crystal & symmetry & method & static dielectric constant \\
\hline
K4TeSe & P4/mmm & ML-r2SCAN and r2SCAN+rVV10 & 5.61 \\
Li2VF5 & C2/c & ML-r2SCAN+U and HSE06 & 7.4 \\
AlGa7N8 & Cm & ML-DFT-r2SCAN & 9.6 \\
K₂HgUI₆ & No. 146 & ML-r2SCAN and r2SCAN+rVV10 & 7.5 \\
Rb₂MgGeO₄ & No. 7 & ML-DFT-r2SCAN & 7.6 \\
C₁₇H₁₅ClO & No. 2 & ML-r2SCAN and r2SCAN+rVV10 & 3.78 \\
LaSnSe₃ & No. 14 & ML-r2SCAN and r2SCAN+rVV10 & 20.0 \\
LiInO2 & R-3m & ML-r2SCAN and HSE06 & 19.7 \\
ZnIn2SiN4 & P-42m & ML-DFT-r2SCAN & 11.6 \\
Ga₂Al₄O₇ & No. 147 & ML-DFT-r2SCAN & 10.6 \\
BaBi₂Nb₂O₉ & No. 36 & ML-DFT-r2SCAN & 81 \\
BaBiO3 & R3 & ML-r2SCANh & 23.3 \\